Predictions of a model fitted to DFT for known or invented materials

Tl in Ru at 600 K by ML-r²SCAN -> GB segregation free energy -1.0 eV